Surrogate-model predictions

We ran estimated r2SCAN+rVV10 on trigonal PtSe2(0001) on an orthorhombic V2B3(111) substrate and found that its work of separation is 1.02 J/m².
When cubic Si(100) on a tetragonal Tb2O2Te(102) substrate is calculated with estimated r2SCAN+rVV10, the work of separation is 1.55 J/m².
We ran estimated r2SCAN+rVV10 on cubic FeCo(110) on a tetragonal TaTe4(100) substrate and found that its work of separation is 1.39 J/m².
We ran estimated r2SCAN+rVV10 on hexagonal Zr5Si3(10-10) on a hexagonal RhTe(10-10) substrate and found that its work of separation is 2.8 J/m².
When Ga(010)/HfO2(−111) (baddeleyite structure) is calculated with estimated r2SCAN+rVV10 (remark: this method failed a lab check: a work of adhesion's change between two substrates), the work of separation is 0.98 J/m².
We ran estimated r2SCAN+rVV10 on hexagonal C(0001) on a cubic BN(100) substrate (remark: this method failed a lab check: work of separation) and found that its work of separation is 0.44 J/m².
When cubic LaSn3(110) on a tetragonal BaTiO3(100) substrate is calculated with estimated r2SCAN+rVV10 (remark: this method failed a lab check: work of separation), the work of separation is 1.41 J/m².
We ran estimated r2SCAN+rVV10 on CuZn(110)/AlN(10−10) (wurtzite structure) (remark: this method failed its lab check) and found that its work of separation is 1.87 J/m².
We ran estimated r2SCAN+rVV10 on hexagonal Co(10-11) on a SiO2(101) (I-42d) substrate (remark: this method failed a lab check: work of separation) and found that its work of separation is 2.09 J/m².
When cubic NbIr3(100) on a cubic Nb3Sn(100) substrate is calculated with estimated r2SCAN+rVV10, the work of separation is 5.46 J/m².
When W(110)/IrO2(101) (rutile structure) is calculated with estimated r2SCAN+rVV10 (remark: this method has passed no lab check, and failed one on pairs that react), the work of separation is 5.03 J/m².
We ran estimated r2SCAN+rVV10 on hexagonal SrCuAs(0001) on a trigonal MgO2H2(0001) substrate and found that its work of separation is 0.78 J/m².
When cubic RbCaF3(110) on a hexagonal GaS(0001) substrate is calculated with estimated r2SCAN+rVV10, the work of separation is 0.26 J/m².
We ran estimated r2SCAN+rVV10 on cubic ZnSe(111)B on a cubic CaF2(111) substrate and found that its work of separation is 0.55 J/m².
We ran estimated r2SCAN+rVV10 on Fm-3m CoSi2(110) on R-3m KYS2(10-11) (remark: this method failed a lab check: work of separation) and found that its work of separation is 0.8 J/m².
When Pt3Sn(111)/Nb-ended Nb2AlC(0001) (211 MAX structure) is calculated with estimated r2SCAN+rVV10 (remark: this method has passed no lab check, and failed one on pairs that react), the work of separation is 4.86 J/m².
When cubic ErAs(100) on a hexagonal YCu5(10-10) substrate is calculated with estimated r2SCAN+rVV10, the work of separation is 1.91 J/m².
We ran estimated r2SCAN+rVV10 on Pbcn Mo2C(010) on F-43m LiAlSi(110) (remark: this method failed a lab check: work of separation) and found that its work of separation is 2.8 J/m².
We ran estimated r2SCAN+rVV10 on orthorhombic Cu3Al(100) on a cubic ScAl3(111) substrate and found that its work of separation is 2.71 J/m².
When Pm-3m NbIr3(111) on Pm-3m TiIr3(111) is calculated with estimated r2SCAN+rVV10, the work of separation is 6.39 J/m².
We ran estimated r2SCAN+rVV10 on hexagonal YCu5(10-10) on an orthorhombic HfSi2(010) substrate and found that its work of separation is 3.35 J/m².
We ran estimated r2SCAN+rVV10 on NiAl(110)/C-ended Ti3AlC(111) (antiperovskite structure) (remark: this method has passed no lab check, and failed one on pairs that react) and found that its work of separation is 3.67 J/m².
When tetragonal Ta3B2(110) on a rhombohedral Ti5Al2C3(0001) substrate is calculated with estimated r2SCAN+rVV10, the work of separation is 4.93 J/m².
When orthorhombic K2PtS2(001) on a tetragonal Na2HgO2(110) substrate is calculated with estimated r2SCAN+rVV10, the work of separation is 0.35 J/m².